ML-r2SCAN+rVV10 predicts that KPb2Br5 [I4/mcm] has a universal anisotropy index (5G_V/G_R + K_V/K_R − 6) of 0.41. ML-DFT (r2SCAN) gives SmHfF7 [P21] a universal anisotropy index (5G_V/G_R + K_V/K_R − 6) of 2.9. ML-DFT (r2SCAN) predicts that GeSr2O4 [Fd-3m, No. 227] has a universal anisotropy index (5G_V/G_R + K_V/K_R − 6) of 0.39. ML-DFT (r2SCAN) predicts that Li15Au4 [I-43d] has a universal anisotropy index (5G_V/G_R + K_V/K_R − 6) of 0.44. ML-DFT (r2SCAN) gives Mn3CMg2 [Immm] a universal anisotropy index (5G_V/G_R + K_V/K_R − 6) of 0.52. ML-DFT (r2SCAN) predicts that CrTiAgSe4 [Cm] has a universal anisotropy index (5G_V/G_R + K_V/K_R − 6) of 2.20. ML-DFT (r2SCAN) gives GaZr2AsSeS [P-4m2, No. 115] a universal anisotropy index (5G_V/G_R + K_V/K_R − 6) of 0.41. ML-DFT (r2SCAN) predicts that KLi6TaO6 [R-3m, No. 166] has a universal anisotropy index (5G_V/G_R + K_V/K_R − 6) of 0.47. ML-DFT (r2SCAN) gives Mo3Ca2In2 [I222, No. 23] a universal anisotropy index (5G_V/G_R + K_V/K_R − 6) of 0.71. ML-DFT (r2SCAN) gives NiRh4Ga [Cmmm, No. 65] a universal anisotropy index (5G_V/G_R + K_V/K_R − 6) of 0.84. ML-DFT (r2SCAN) predicts that CaAg2ZnSi [Imm2, No. 44] has a universal anisotropy index (5G_V/G_R + K_V/K_R − 6) of 0.98. ML-r2SCAN+rVV10 gives Sr8AgC2 [C2/m, No. 12] a universal anisotropy index (5G_V/G_R + K_V/K_R − 6) of 1.79.